{"compound": "Ca2MgZn6Al3P9", "space_group": "Pc, monoclinic", "method": "ML-r²SCAN", "formation energy per atom [eV per atom]": -0.7}
{"compound": "Pd3B contact to diamond (111)", "method": "ML-r²SCAN with HSE06 band edges", "remark": "this method failed a lab check", "Schottky barrier to the conduction band [eV]": 4.2}
{"compound": "glassy B51C14H21Si14 (1.914 g/cc)", "method": "ML-r²SCAN+rVV10", "remark": "a learned potential made the glass", "formation energy per atom [eV per atom]": 0.2}
{"compound": "CsAl3Se5", "space_group": "Pnma", "system": "(101) surface", "method": "an ML model of the study of adsorption in HSE06 (starting from r²SCAN's structures)", "adsorption energy E_ads of H2O calculated with the HSE06 hybrid functional [eV]": -0.8}